Machine-learned estimates follow: all values approximate what the named method would give, and none is a calculation or measurement. Some random noise has been added.

Modelling O on Ge's site next to S on Si's site in zinc-blende SiGe (F-43m, an ordered alloy) with ML-DFT-HSE06, one finds that the E_b (energy released on pairing) for neutral defects is 2.26 eV.
This section concerns the complex formed by Li in an interstitial position and substitutional Fe in α-Ge, whose pairing energy (> 0 is attractive) for neutral pair from neutral constituents in ML-DFT-HSE06 is about 1.3 eV.
Checked the ML-DFT-HSE06 interstitial detachment energy (cost of moving the added interstitial far from the cluster, all species neutral) for interstitial sulfur held at a vacancy decorated with two In on adjacent substitutional sites in diamond-cubic Ge (Fd-3m) and got 4.0 eV.
The ML-DFT-HSE06 prediction for the total binding energy (fully separated minus clustered, neutral charge states throughout) of a single Zn3BiV defect in Ge is about 5.1 eV.
Next is an iron–iron defect pair (Fe_Si–Fe_i) in zincblende SiGe (an ordered alloy), where ML-DFT-HSE06 puts the binding energy Eb (positive if bound) for neutral pair from neutral constituents at 1.9 eV.
ML-DFT-HSE06 puts the binding energy for neutral pair from neutral constituents (positive means attraction) for the La_Ge-Li_i complex in zinc-blende SiGe (ordered mixed crystal) at about 1.5 eV.
[ML-DFT-HSE06] The E_bind (energy released on pairing) for neutral defects for the Co_Si-Se_Si associate in silicon (Si) is 2.3 eV.
We consider Li on Ge's site next to interstitial Zn in zinc-blende SiGe (F-43m, an ordered alloy), for which the ML-DFT-HSE06 binding energy for neutral defects (energy released on pairing) is 4.25 eV.
With ML-DFT-HSE06, the total binding energy for the dopant-decorated vacancy Bi2AlV in diamond cubic Si (Fd-3m) (remark: all defects neutral) is 5.2 eV.
